{"formula": "GaAl2N3", "sg": "Imm2", "case": "(141) surface", "xc": "ML-r2SCAN meta-GGA", "surface energy [J/m²]": 2.5}
{"formula": "IrZnGe", "sg": "P4/nmm", "xc": "ML-r2SCAN meta-GGA", "estimated band gap [eV]": 0.0}